Estimates for ideal, clean interfaces

Q: What does ML-r2SCAN+rVV10 give for RuAl(110) on NiSi2(111) (fluorite structure) (remark: this method has passed no lab check, and failed one on pairs that react)?
A: The W$_{sep}$ is 3.55 J/m2.

Task: estimate the ML-r2SCAN+rVV10 result for TiN (001) deposited on orthorhombic perovskite-type CaTiO$_3$ (001) (remark: this method failed a lab check: a work of adhesion's change between two substrates).
Answer: W$_{sep}$ 1.35 J/m2

Task: estimate the ML-r2SCAN+rVV10 result for the ThRh$_3$ (111)/BaZnO$_2$ (0001) interface (remark: this method failed a lab check: work of separation).
Answer: W$_{sep}$ 2.09 J/m2

Q: What does ML-r2SCAN+rVV10 give for the HfN (100)/PtS (001) interface (remark: this method failed a lab check: work of separation)?
A: The W$_{sep}$ is 2.14 J/m2.

Task: estimate the ML-r2SCAN+rVV10 result for the Cu$_6$Sn$_5$ (100)/TiPtGe (110) interface (remark: this method failed a lab check: work of separation).
Answer: W$_{sep}$ 2.53 J/m2

Q: What does ML-r2SCAN+rVV10 give for the La$_2$BiO$_2$ (101)/ThCu$_2$P$_2$ (10$\bar{1}$1) interface (remark: this method failed a lab check: work of separation)?
A: The W$_{sep}$ is 1.56 J/m2.

Task: estimate the ML-r2SCAN+rVV10 result for C2/m CoGe(100) on P-3m1 SnS2(0001) (remark: this method failed a lab check: work of separation).
Answer: W$_{sep}$ 0.93 J/m2

Task: estimate the ML-r2SCAN+rVV10 result for the NbAs (001)/V (110) interface.
Answer: W$_{sep}$ 4.89 J/m2

Q: What does ML-r2SCAN+rVV10 give for the LaZn$_5$ (10$\bar{1}$0)/Cd (0001) interface?
A: The W$_{sep}$ is 1.61 J/m2.

Q: What does ML-r2SCAN+rVV10 give for Pnnm FeSe2(101) on F-43m AlAs(110)?
A: The W$_{sep}$ is 0.84 J/m2.

Q: What does ML-r2SCAN+rVV10 give for the BaO (100)/La$_2$GeI$_2$ (0001) interface?
A: The W$_{sep}$ is 0.32 J/m2.

Q: What does ML-r2SCAN+rVV10 give for the Fe (111)/Ta$_5$Si$_3$ (110) interface?
A: The W$_{sep}$ is 4.5 J/m2.

Q: What does ML-r2SCAN+rVV10 give for the LaPb$_3$ (110)/CaO (100) interface (remark: this method failed a lab check: work of separation)?
A: The W$_{sep}$ is 0.77 J/m2.

Q: What does ML-r2SCAN+rVV10 give for the YAg (100)/PdCu$_3$ (110) interface?
A: The W$_{sep}$ is 4.1 J/m2.

Task: estimate the ML-r2SCAN+rVV10 result for the Sr$_2$NI (0001)/CaCrO$_4$ (100) interface.
Answer: W$_{sep}$ 0.21 J/m2

Q: What does ML-r2SCAN+rVV10 give for the Pd$_3$Sn (100)/Ni$_3$Sn$_4$ (100) interface?
A: The W$_{sep}$ is 3.26 J/m2.